1. Ni2InGa3 (space group R-3m): ML-r2SCAN 550 nm reflectance 55 %
2. orthorhombic Ce2Zr4CuNi3As12 (space group #64): ML-r2SCAN 550 nm reflectance 52 %
3. rhombohedral CaHfZn17 (space group #160): ML-r2SCAN 550 nm reflectance 61 %
4. tetragonal ordered Ba1.5Sr2.5Ge3Ir2 (space group #123): ML-r2SCAN 550 nm reflectance 40 %
5. monoclinic NiInGa4 (space group #12): ML-r2SCAN 550 nm reflectance 73 %
6. cubic AlPd3 (space group #221): ML-r2SCAN 550 nm reflectance 66 %
7. Sc6GeBi2 (space group P-62m): ML-r2SCAN 550 nm reflectance 41 %
8. tetragonal Eu2MgNi3Sn4 (space group #115): ML-r2SCAN 550 nm reflectance 43 %
9. Ca6La2InSn3Sb3Pt10 (space group P4mm): ML-r2SCAN 550 nm reflectance 47 %
10. orthorhombic Y3Ir2Ge3 (space group #63): ML-r2SCAN 550 nm reflectance 42 %
11. tetragonal Mg2Rh9Ir (space group #123): ML-r2SCAN 550 nm reflectance 77 %
12. orthorhombic Y2AsPtAl4 (space group #38): ML-r2SCAN 550 nm reflectance 52 %
13. tetragonal CaAuZn2Sc (space group #107): ML-r2SCAN 550 nm reflectance 61 %
14. tetragonal Zr12Mn7SnPt8 (space group #107): ML-r2SCAN 550 nm reflectance 53 %
15. monoclinic Ca2Cu2In (space group #15): ML-r2SCAN 550 nm reflectance 69 %
16. tetragonal Ba3Sr14Ca7 (space group #115): ML-r2SCAN 550 nm reflectance 69 %
17. AgNiPd2 (space group Cmcm): ML-r2SCAN 550 nm reflectance 63 %
18. tetragonal YRh2Si2 (space group #139): ML-r2SCAN 550 nm reflectance 52 %
19. BaSr2Ti9 (space group R-3m): ML-r2SCAN 550 nm reflectance 56 %
20. monoclinic In5Pt6 (space group #12): ML-r2SCAN+rVV10 550 nm reflectance 56 %
21. orthorhombic CaAgSi6 (space group #65): ML-r2SCAN 550 nm reflectance 47 %
22. tetragonal Ti5Sn3Si (space group #82): ML-r2SCAN 550 nm reflectance 47 %
23. orthorhombic Ta2Co2SnC (space group #71): ML-r2SCAN 550 nm reflectance 51 %
24. tetragonal Y9ScZn3HPd10 (space group #139): ML-r2SCAN 550 nm reflectance 48 %